Estimated by a model fitted to DFT

When migration of the scandium interstitial in bixbyite yttrium oxide (charge state +1) is calculated with surrogate r2SCAN, the migration barrier is 1.69 eV.

When P migration by the vacancy mechanism in Al2O3 [R-3c] (corundum, on O's site, paired with a vacancy of O, charge -1) is calculated with ML-predicted r2SCAN, the migration barrier is 4.88 eV.

When migration of the carbon interstitial in ordered zinc-blende Si0.5Ge0.5 (charge state -1) is calculated with surrogate r2SCAN, the migration barrier is 0.78 eV.

When migration of the sodium interstitial in zinc-blende gallium phosphide (charge state +1) is calculated with ML-estimated r2SCAN, the migration barrier is 1.03 eV.

When diffusion of calcium-site tantalum via calcium vacancies in fluorite-type calcium fluoride (charge state +1) is calculated with surrogate r2SCAN, the migration barrier is 2.94 eV.

When migration of the copper interstitial in 4H-silicon carbide (charge state -1) is calculated with estimated HSE06, the migration barrier is 1.57 eV.

When diffusion of carbon-site indium via carbon vacancies in rock-salt titanium carbide is calculated with estimated r2SCAN, the migration barrier is 5.75 eV.

We ran estimated r2SCAN on diffusion of beryllium-site gallium via beryllium vacancies in wurtzite beryllium oxide (charge state -1) and found that its migration barrier is 2.02 eV.

We ran estimated r2SCAN on migration of the cobalt interstitial in zinc-blende boron nitride (charge state +1) and found that its migration barrier is 1.76 eV.

When migration of the rhenium interstitial in tetragonal zirconia (charge state +1) is calculated with estimated r2SCAN, the migration barrier is 2.15 eV.

We ran estimated r2SCAN on migration of the tin interstitial in bixbyite scandium oxide (charge state +4) and found that its migration barrier is 2.2 eV.

When diffusion of hafnium-site beryllium via hafnium vacancies in polar orthorhombic hafnium oxide (charge state -6) is calculated with surrogate r2SCAN, the migration barrier is 1.89 eV.